At the ML-r²SCAN level, a neutral In vacancy in ScInCu (space group P-6m2) (In-rich) shows a ΔE$_{f}$ of 1.88 eV.
According to ML-r²SCAN, amorphous S$_{65}$In$_{28}$Se$_{7}$ (remark: a learned potential made the glass) has a dielectric constant κ (static) of 13.9.
According to ML-r²SCAN, CaAl$_{2}$Si$_{6}$O$_{16}$ (space group P1, No. 1) has a low-frequency dielectric constant of 4.71.
At the ML-r²SCAN level, BaPbSi3O9 (space group P-6c2) (at 300 K) shows a κ$_{L}$ (isotopically pure) of 2.68 W m-1 K-1.
According to ML-r²SCAN, CaGe2S4 (space group Pnma) has a Tr(κ$_{L}$)/3 of the isotopically pure material at 300 K (BTE, r2SCAN functional) of 2.08 W m-1 K-1.
At the ML-r²SCAN level, a Ti$_{3}$Cu/amorphous SiO$_{2}$ gate stack (remark: a learned potential made the glass; this method failed a lab check) shows a metal gate effective work function of 3.83 eV.
At the ML-HSE06 with spin-orbit coupling level, Na$_{2}$TiV$_{2}$S$_{6}$ (space group C2/m, No. 12) shows a predicted bandgap energy of 1.14 eV.
According to ML-r²SCAN, the (10-11) surface of Pt2H (space group P63/mmc) has a WF of 5.56 eV.
At the ML-r2SCAN+rVV10 level, the interface between W (110) and Mo$_{2}$B (101) (CuAl2 type) (remark: this method failed a lab check) shows a work of separation of 5.47 J/m².
At the ML-r2SCAN+rVV10 level, a (10$\bar{1}$2) slab of barium calcium tantalate (Ba$_{3}$CaTa$_{2}$O$_{9}$) (space group P$\bar{3}$m1, No. 164) shows an E$_{surf}$ of 1.29 J/m².
According to ML-r2SCAN and HSE06, Y$_{3}$Sc$_{4}$In$_{3}$FeCu$_{2}$S$_{15}$ (space group P1, No. 1) has a low-frequency dielectric constant of 22.1.
According to ML-r2SCAN+rVV10, the Ti (11$\bar{2}$0)/single-layer ZrS$_{3}$ junction has an unrelaxed work of separation W$_{sep}$ of 6.86 J/m².
According to ML-r²SCAN, a neutral N vacancy in Al31SbN32 (space group P-43m) (N-rich) has a ΔE$_{f}$ of 3.49 eV.
At the ML-r²SCAN level, BaMnTaN$_{3}$ (space group Cmcm, No. 63) shows a low-frequency dielectric constant of 31.5.
According to an ML model of a learned potential, amorphous As50Ge10S40 has a specific mass of 3.46 g/cm3.
According to ML-r²SCAN, Zn$_{16}$Fe$_{7}$InPb$_{8}$Se$_{32}$ (space group I$\bar{4}$2m, No. 121) has a G-modulus of 19.0 GPa.
According to ML-r2SCAN+rVV10, amorphous Hf$_{0.78}$Al$_{0.13}$La$_{0.09}$O$_{1.75}$N$_{0.09}$ (remark: a learned potential made the glass) has a formation energy E$_{f}$ of -3.58 eV per atom.
At the ML-r²SCAN level, barium nickel diphosphate (BaNiP$_{2}$O$_{7}$) (space group P2$_{1}$/c, No. 14) shows a bulk modulus B of 65 GPa.
At the ML-r²SCAN level, CeYTaNbO$_{8}$ (space group P$\bar{1}$, No. 2) shows a bulk modulus B of 142 GPa.
At the ML-r²SCAN level, Cu$_{2}$ZnPbS$_{4}$ (space group I$\bar{4}$2m, No. 121) shows an average linear thermal expansion coefficient at 300 K of 9.6 ×10⁻⁶ K⁻¹.
At the ML-r²SCAN level, aluminum dissolved at low concentration in elemental iron (Fe) (space group P4$_{1}$32, No. 213) shows an E$_{sol}$ relative to the pure solute element of -0.70 eV.
At the ML-r²SCAN level, Ta7Nb2Rh2 (space group P-1) shows a bulk modulus B of 220 GPa.
According to ML-r2SCAN+rVV10, K$_{2}$Li$_{2}$GeS$_{4}$ (space group P$\bar{1}$, No. 2) has a hole effective mass m$_{h}$* of 1.84 m_0.
According to an ML model of a dielectric-dependent hybrid + SOC, the β-Ga$_{1.75}$In$_{0.25}$O$_{3}$/β-Ga$_{0.5}$Al$_{1.5}$O$_{3}$ interface, (010) orientation, at the in-plane lattice constant of β-Ga$_{2}$O$_{3}$ (remark: this method failed a lab check) has a ΔE$_{c}$ (β-Al$_{1.5}$Ga$_{0.5}$O$_{3}$ relative to β-In$_{0.25}$Ga$_{1.75}$O$_{3}$) of 1.69 eV.